Learned estimates of DFT results for real and hypothetical materials (not first-principles results)

According to ML-r2SCAN+D3, amorphous Si20Ge8S72 (remark: a learned potential made the glass) has an energy of formation of -0.4 eV atom⁻¹.
At the ML-DFT-r2SCAN level, glassy Si0.42Sc0.33Mg0.25Ox (remark: a learned potential made the glass) shows an energy of formation of -3.2 eV atom⁻¹.
At the ML-DFT-r2SCAN level, amorphous Si82Sr18 oxide (remark: a learned potential made the glass) shows an energy of formation of -3.0 eV atom⁻¹.
According to ML-DFT-r2SCAN, glassy Si-Ta-O-N (cation ratio Si:Ta = 58:42, N/(N+O) = 0.3) (remark: a learned potential made the glass) has an energy of formation of -2.3 eV atom⁻¹.
According to ML-DFT-r2SCAN, glassy Si-Sc-O-N (cation ratio Si:Sc = 53:47, N/(N+O) = 0.06) (remark: a learned potential made the glass) has an energy of formation of -3.1 eV atom⁻¹.
According to ML-r2SCAN+D3, glassy Ga–Ge–S (18 at.% Ga, 22 at.% Ge and 60 at.% S) (remark: a learned potential made the glass) has an energy of formation of -0.5 eV atom⁻¹.
At the ML-DFT-r2SCAN level, glassy Si0.69Al0.21Ti0.06Sr0.04Ox (remark: a learned potential made the glass) shows an energy of formation of -3.0 eV atom⁻¹.
According to ML-r2SCAN+D3, glassy Ge–Si–Te–Se (39 at.% Ge, 9 at.% Si, 32 at.% Te and 20 at.% Se) (remark: a learned potential made the glass) has an energy of formation of 0.0 eV atom⁻¹.
At the ML-DFT-r2SCAN level, glassy Si-Sc-Ta-O-N (cation ratio Si:Sc:Ta = 77:13:10, N/(N+O) = 0.09) (remark: a learned potential made the glass) shows an energy of formation of -2.8 eV atom⁻¹.
At the ML-DFT-r2SCAN level, glassy Ga-Sc-O-N (cation ratio Ga:Sc = 64:36, N/(N+O) = 0.1) (remark: a learned potential made the glass) shows an energy of formation of -2.5 eV atom⁻¹.
At the ML-DFT-r2SCAN level, amorphous Ti56Ta28Si16 oxide (remark: a learned potential made the glass) shows an energy of formation of -2.8 eV atom⁻¹.
At the ML-DFT-r2SCAN level, glassy Si0.52La0.4Ta0.08Ox (remark: a learned potential made the glass) shows an energy of formation of -3.3 eV atom⁻¹.
According to ML-r2SCAN+D3, glassy Ge–Si–Sb–Se–S (26 at.% Ge, 7 at.% Si, 11 at.% Sb, 41 at.% Se and 15 at.% S) (remark: a learned potential made the glass) has an energy of formation of -0.2 eV atom⁻¹.
According to ML-r2SCAN+D3, glassy Ge–Si–Sb–Te–Se (27 at.% Ge, 24 at.% Si, 16 at.% Sb, 18 at.% Te and 15 at.% Se) (remark: a learned potential made the glass) has an energy of formation of 0.0 eV atom⁻¹.
At the ML-r2SCAN+D3 level, glassy Ga–Si–S (23 at.% Ga, 10 at.% Si and 67 at.% S) (remark: a learned potential made the glass) shows an energy of formation of -0.6 eV atom⁻¹.
According to ML-DFT-r2SCAN, glassy Si0.6Sr0.25Al0.09La0.06Ox (remark: a learned potential made the glass) has an energy of formation of -3.1 eV atom⁻¹.
According to ML-r2SCAN+D3, glassy Ge–As–S (28 at.% Ge, 18 at.% As and 54 at.% S) (remark: a learned potential made the glass) has an energy of formation of -0.2 eV atom⁻¹.
At the ML-DFT-r2SCAN level, glassy silicon titanium oxide (Ti/(Si+Ti) = 0.14) (remark: a learned potential made the glass) shows an energy of formation of -2.9 eV atom⁻¹.
According to ML-DFT-r2SCAN, glassy La-Si-Y-Ti-O-N (cation ratio La:Si:Y:Ti = 52:28:15:5, N/(N+O) = 0.31) (remark: a learned potential made the glass) has an energy of formation of -2.8 eV atom⁻¹.
According to ML-DFT-r2SCAN, glassy SiMgOx (Si:Mg = 83:17) (remark: a learned potential made the glass) has an energy of formation of -2.9 eV atom⁻¹.
According to ML-DFT-r2SCAN, glassy Mg0.47Ta0.29Si0.24Ox (remark: a learned potential made the glass) has an energy of formation of -3.0 eV atom⁻¹.
At the ML-DFT-r2SCAN level, amorphous Si97Mg3 oxide (remark: a learned potential made the glass) shows an energy of formation of -2.9 eV atom⁻¹.
At the ML-r2SCAN+D3 level, amorphous Ga64Ge10Te21Se5 (remark: a learned potential made the glass) shows an energy of formation of -0.3 eV atom⁻¹.
At the ML-DFT-r2SCAN level, amorphous Si40Ti40Mo20 oxynitride with 21% N (remark: a learned potential made the glass) shows an energy of formation of -2.4 eV atom⁻¹.
According to ML-DFT-r2SCAN, amorphous Si65Mg35 oxynitride with 39% N (remark: a learned potential made the glass) has an energy of formation of -2.1 eV atom⁻¹.
At the ML-DFT-r2SCAN level, glassy Mg0.47Al0.36Si0.09Ti0.08Ox (remark: a learned potential made the glass) shows an energy of formation of -3.0 eV atom⁻¹.
At the ML-r2SCAN+D3 level, glassy Si–Sb–Se (22 at.% Si, 41 at.% Sb and 37 at.% Se) (remark: a learned potential made the glass) shows an energy of formation of -0.1 eV atom⁻¹.
At the ML-DFT-r2SCAN level, amorphous As61Al18Sc16Y5 oxynitride with 12% N (remark: a learned potential made the glass) shows an energy of formation of -2.3 eV atom⁻¹.
According to ML-DFT-r2SCAN, glassy Ta-Si-La-O-N (cation ratio Ta:Si:La = 55:35:10, N/(N+O) = 0.4) (remark: a learned potential made the glass) has an energy of formation of -2.2 eV atom⁻¹.
According to ML-DFT-r2SCAN, amorphous Si51Al27La22 oxynitride with 36% N (remark: a learned potential made the glass) has an energy of formation of -2.5 eV atom⁻¹.
According to ML-r2SCAN+D3, glassy Ga–Sb–S (13 at.% Ga, 23 at.% Sb and 64 at.% S) (remark: a learned potential made the glass) has an energy of formation of -0.3 eV atom⁻¹.
According to ML-DFT-r2SCAN, amorphous Al54Sb35Y11 oxide (remark: a learned potential made the glass) has an energy of formation of -2.7 eV atom⁻¹.